Estimated by a model fitted to DFT

At the ML-estimated r2SCAN+rVV10 level, Fm-3m PbSe(100) on R-3m KNdTe2(10-11) shows a work of separation W_sep of 0.37 J m-2.

At the ML-estimated r2SCAN+rVV10 level, fcc Co(100)/HfB12(111) shows a work of separation W_sep of 5.41 J m-2.

At the ML-estimated r2SCAN+rVV10 level, Cmcm SrSn(010) on Pmc21 ScAlN2(010) [wurtzite (10-10)] (remark: this method failed a lab check: work of separation) shows a work of separation W_sep of 1.59 J m-2.

At the ML-estimated r2SCAN+rVV10 level, CdTe(110)/BiInO3(100) shows a work of separation W_sep of 0.49 J m-2.

At the ML-estimated r2SCAN+rVV10 level, MoP(0001)/Hf(0001) shows a work of separation W_sep of 5.74 J m-2.

According to ML-estimated r2SCAN+rVV10, ZrOS(100)/RbAu(100) has a work of separation W_sep of 1.44 J m-2.

At the ML-estimated r2SCAN+rVV10 level, Ru5Si3(010)/Ti2AlN(0001) shows a work of separation W_sep of 5.42 J m-2.

According to ML-estimated r2SCAN+rVV10, Xe(111)/cubic CuI(110) has a work of separation W_sep of 0.14 J m-2.